Within ML-r2SCAN, a (3 1 1)-oriented surface of SbZn<sub>2</sub> in Fd-3m is found to have a work function of 4.4 eV.